Machine-learning estimates for possibly hypothetical materials (not calculations).

tetragonal GaZnV2 in P4/mmm, tetragonal by ML-r²SCAN => imaginary part of the dielectric constant due to interband transitions at 1.5 eV 19
orthorhombic Cu2ZnSr in Cmcm, orthorhombic by ML-r²SCAN => imaginary part of the dielectric constant due to interband transitions at 1.5 eV 16
tetragonal CuCeC2 in P4_3, tetragonal by ML-r²SCAN => imaginary part of the dielectric constant due to interband transitions at 1.5 eV 17
triclinic PbPd2Ta2 in P-1, triclinic by ML-r²SCAN => imaginary part of the dielectric constant due to interband transitions at 1.5 eV 27
LaMoAl6 in P4/mmm by ML-r²SCAN => imaginary part of the dielectric constant due to interband transitions at 1.5 eV 25
monoclinic PdNiCr2 in Cm, monoclinic by ML-r²SCAN => imaginary part of the dielectric constant due to interband transitions at 1.5 eV 30
orthorhombic ZnCo2Hf2 in Immm, orthorhombic by ML-r²SCAN => imaginary part of the dielectric constant due to interband transitions at 1.5 eV 27
rhombohedral Ta2MgC in R-3m, rhombohedral by ML-r²SCAN => imaginary part of the dielectric constant due to interband transitions at 1.5 eV 28
tetragonal Co6BeSc in P4/mmm, tetragonal by ML-r²SCAN => imaginary part of the dielectric constant due to interband transitions at 1.5 eV 36
La3Zn3Sn2B in Pmm2 by ML-r²SCAN => imaginary part of the dielectric constant due to interband transitions at 1.5 eV 22
rhombohedral Ni6V7 in R-3m, rhombohedral by ML-r²SCAN => imaginary part of the dielectric constant due to interband transitions at 1.5 eV 43
trigonal Cu20Zn3Al8As in P3m1, trigonal by ML-r²SCAN => imaginary part of the dielectric constant due to interband transitions at 1.5 eV 28